ML-r2SCAN+rVV10 predicts that RbMgPuTe3 (space group Cmcm) has a VB1–VB2 splitting in the spin channel of the VBM of 0.03 eV.

ML-r2SCAN+rVV10 predicts that orthorhombic TlEuBr3 (space group Cmcm, #63) has a VB1–VB2 splitting in the spin channel of the VBM of 0.00 eV.

ML-r2SCAN+rVV10 gives triclinic CuH8B10O4F6 (space group P-1, #2) a VB1–VB2 splitting in the spin channel of the VBM of 0.42 eV.

ML-r2SCAN+U predicts that triclinic FeV(Nb2O7)2 (space group P1, #1) has a VB1–VB2 splitting in the spin channel of the VBM of 0.02 eV.

ML-r2SCAN+U gives monoclinic MgMnF5 (space group C2/c, #15) a VB1–VB2 splitting in the spin channel of the VBM of 0.83 eV.

ML-r2SCAN+rVV10 predicts that orthorhombic Cs2MnAuSe4 (space group Amm2, #38) has a VB1–VB2 splitting in the spin channel of the VBM of 0.02 eV.

ML-DFT-r2SCAN gives cubic PuSBr (space group F-43m, #216) a VB1–VB2 splitting in the spin channel of the VBM of 0.01 eV.

ML-DFT-r2SCAN predicts that monoclinic Sr2CuSc3O8 (space group Cm, #8) has a VB1–VB2 splitting in the spin channel of the VBM of 0.16 eV.

ML-r2SCAN+rVV10 predicts that KNa4Fe6WCl22 (space group P-1) has a VB1–VB2 splitting in the spin channel of the VBM of 0.21 eV.

ML-r2SCAN+U predicts that orthorhombic Pb2CoHfO8 (space group Cmmm, #65) has a VB1–VB2 splitting in the spin channel of the VBM of 0.13 eV.

ML-DFT-r2SCAN gives monoclinic Bi6TiV2O16 (space group C2, #5) a VB1–VB2 splitting in the spin channel of the VBM of 0.04 eV.

ML-r2SCAN+U predicts that Na2SrNiV2O8 (space group P21/c) has a VB1–VB2 splitting in the spin channel of the VBM of 0.00 eV.